According to ML-r²SCAN, the (10-1) surface plane of Au9B12C6Ti8W4 [P2/m, #10] has a surface energy per unit area of 1.8 J m-2. At the ML-r²SCAN level, the (110) surface plane of BePdSe2 [P-4m2, #115] shows an E_vac − E_VBM of 5.8 eV. At the ML-r²SCAN level, Sc3Zn2In [Cmmm] shows a Drude plasma frequency of 3.4 eV. At the ML-r²SCAN level, C3Hf2Ta [Pnma, #62] shows a Drude plasma frequency of 5.2 eV. At the ML-r²SCAN level, the crystalline Nb3Ru–a-ZrO2 interface (remark: a learned potential made the glass) shows an unrelaxed W_sep of 3.3 J m-2. At the ML-r2SCAN+rVV10 level, melt-quenched amorphous silicon phosphorus oxide (P/(Si+P) = 0.48) (remark: a learned potential made the glass) shows a formation energy E_f of -2.6 eV/atom. At the ML-r²SCAN level, V(Ir)^× in InIr2Zr5 [I4/mmm, #139] (iridium-rich environment) shows a formation enthalpy of 3.0 eV. According to ML-r²SCAN, AsCo3GaSiTa3 [C222, #21] has a modulus of elasticity in shear of 119 GPa.